Rough figures, taken from calculations and perturbed at random.

We consider B migration by the vacancy mechanism in C (Fd-3m, diamond-cubic, on C's site, paired with a vacancy of C, charge -1, unpaired electrons: 2), for which the approximate HSE06 migration barrier (in all three dimensions) is 4.0 eV.
If you need the migration barrier (in all three dimensions) for Cr hopping between interstitial positions in zincblende boron arsenide (F-43m, charge state 0) (remark: At the highest saddle the closed shell isn't the lowest electronic state; If the spin changes on the way, to 4 unpaired electrons, the barrier in r2SCAN could be as low as 1.86 eV; If the spin changes on the way, to 4 unpaired electrons, the barrier in HSE06 could be as low as 1.51 eV; If the spin changes on the way, to 2 unpaired electrons, the barrier in r2SCAN in the smaller cell could be as low as 2.58 eV), approximate r2SCAN gives about 3.32 eV.
The table lists the approximate HSE06 migration barrier (along [1 -1 -1]) for vacancy-mediated N diffusion on the O sublattice in garnet YAG (Ia-3d, charge state -1) (remark: At the highest saddle the closed shell isn't the lowest electronic state) as about 3.45 eV.
Modelling P hopping between interstitial positions in zincblende boron arsenide (F-43m, charge state +1) with approximate HSE06, one finds that the migration barrier (in all three dimensions) is about 1.1 eV.
The predicted migration barrier (in all three dimensions) for Mg migration by the vacancy mechanism in SnO2 (P42/mnm, rutile, on Sn's site, paired with a vacancy of Sn, charge -6) (remark: r2SCAN's barrier changed by -0.51 eV from the smaller supercell to the larger, so it may not be converged in the cell's size; The guest and the vacancy have formal charges of one sign, so they may repel, and be kept together only by the definition; In r2SCAN a form with the empty site further from the guest, or the host further rearranged, lies up to 1.0 eV below the lowest compact form; In r2SCAN, at the lowest form, a mostly filled level lies 0.35 eV above the host's conduction edge, so with that method's gap the defect may not hold this charge there), using approximate HSE06, is about 1.6 eV.
